ML estimates for real and hypothetical materials

## Cu2MgSe2 [Pnnm]
ML-HSE06 results
optical dielectric constant: 7.87

## GaZrRe$_4$ (10-12) surface [P6$_3$mc]
ML-r2SCAN results
surface energy σ: 2.68 J m-2

## Ti$_2$RhIrAs$_2$ [Pm], Ge$_\text{As}$, in the growth that favours it most
ML-r2SCAN with HSE06 band edges results
remark: further charges may be stable
formation energy for E$_F$ in the middle of the band gap: -0.37 eV

## a-(Ta$_2$O$_5$)$_{0.418}$(TiO$_2$)$_{0.468}$(SrO)$_{0.113}$
ML-r2SCAN with HSE06's shift results
remark: a learned potential made the glass; this method failed a lab check
estimated optical band gap E$_g$ from the Tauc plot: 4.33 eV

## Zr$_4$Pt$_7$Zn$_5$ (100) surface [P-43m]
ML-r2SCAN+rVV10 results
surface energy σ: 1.87 J m-2

## Rh$_2$ZnSn (221) surface [Fm-3m]
ML-r2SCAN results
E$_{vac}$ − E$_F$: 4.51 eV

## W$_3$GeC [Pm-3m], pair of W_Ge and Ge_W antisite defects, charge: 0
ML-r2SCAN results
close anti-site pair energy: 1.90 eV

## CuMnSb [P4/nmm]
ML-r2SCAN results
intraband plasma frequency: 2.65 eV

## In0.8125Ga0.1875As/Al0.875Ga0.125As0.8125P0.1875 on In0.5Ga0.5P(110)
ML-HSE06 + spin-orbit coupling results
remark: this method failed a lab check
CBM of Al$_{0.875}$Ga$_{0.125}$As$_{0.8125}$P$_{0.1875}$ relative to In$_{0.8125}$Ga$_{0.1875}$As: 0.64 eV

## Sc$_2$NNbTe$_2$ [Immm]
ML-r2SCAN results
estimated band gap E$_g$: 0.00 eV

## a-(SiO$_2$)$_{0.641}$(B$_2$O$_3$)$_{0.282}$(MgO)$_{0.077}$
ML-r2SCAN+rVV10 results
remark: a learned potential made the glass
density ρ: 2.08 g/cm3

## Mg$_2$Ti$_{15}$Cr$_6$CuRu$_{12}$ [I4/m]
ML-r2SCAN results
intraband plasma frequency: 2.55 eV

## P-3m1 Ta2C(0001) on P312 SrGeTeO6(0001)
ML-r2SCAN+rVV10 results
remark: this method failed a lab check
work of separation W$_{sep}$: 0.68 J m-2

## MgSrSnO$_4$ [Cmcm]
ML-r2SCAN results
heat of formation: -2.54 eV per atom

## interface between Ag (111) and B-terminated NbB$_2$ (0001)
ML-r2SCAN+rVV10 results
remark: this method failed a lab check
work of separation W$_{sep}$: 2.39 J m-2

## YAlTeO$_6$ [P-31c]
ML-HSE06 results
optical dielectric constant: 3.35

## Rb6CaBi24O41 [P63mc]
ML-HSE06, on the structure from r2SCAN+U results
optical dielectric constant: 4.65

## a-(HfO$_2$)$_{0.426}$(ZrO$_2$)$_{0.284}$(SiO$_2$)$_{0.197}$(Y$_2$O$_3$)$_{0.093}$
ML-r2SCAN+rVV10 results
remark: a learned potential made the glass
Young's modulus (Y): 124 GPa

## amorphous Sb14Ga8Se55S23
ML-r2SCAN+D3 results
remark: a learned potential made the glass
estimated E$_{gap}$ (excl. tail states): 1.19 eV

## interface between V (110) and MgF$_2$ (100)
ML-r2SCAN+rVV10 with HSE06 band edges results
barrier height Φ$_{Bn}$: 2.62 eV

## Li$_2$Sn$_2$Se$_3$ [C2/c], Va$_\text{Li}$
ML-r2SCAN with HSE06 band edges results
remark: further charges may be stable
(−1/0) defect level above the top of the valence band: 0.02 eV

## GaSb/Al0.6875Ga0.3125As0.25Sb0.75 on AlAs(001)
ML-HSE06 + spin-orbit coupling results
remark: this method failed a lab check
CBM of Al$_{0.6875}$Ga$_{0.3125}$As$_{0.25}$Sb$_{0.75}$ relative to GaSb: -0.10 eV

## GaSnF$_5$ [C2/c]
ML-r2SCAN results
heat of formation: -2.64 eV per atom

## NiSi$_2$ (110) contact to single-layer MoS$_2$
ML-r2SCAN+rVV10 with HSE06 band edges results
remark: this method failed a lab check
barrier height Φ$_{Bn}$: 0.73 eV

## amorphous Si46Ta41Al13 oxide
ML-r2SCAN results
remark: a learned potential made the glass
DC dielectric constant: 8.0

## SrY$_2$MnN$_4$ [Cmcm]
ML-r2SCAN results
heat of formation: -1.32 eV per atom

## a-Ga$_{31}$Ge$_{12}$S$_{57}$
ML-r2SCAN+rVV10 results
remark: a learned potential made the glass
Young's modulus (Y): 40.8 GPa

## CaS$_3$O$_9$ [P2$_1$]
ML-r2SCAN results
remark: without LO-TO splitting
highest Γ-point phonon frequency: 1344 cm⁻¹

## Ca$_4$MnF$_{10}$ (11-20) surface [R-3m], from the bulk band edges
ML-r2SCAN+U results
ionization energy: 5.91 eV

## interface between VPd$_2$ and Si (001), with segregated Y
ML-r2SCAN results
interfacial energy γ: -0.84 J m-2

## Ta2Si on SiGe(110)
ML-r2SCAN results
interfacial energy γ: 1.43 J m-2

## Ni$_4$Al$_2$Ti$_9$O$_{25}$ [P2$_1$/m]
ML-r2SCAN results
CBM effective mass: 4.9 m0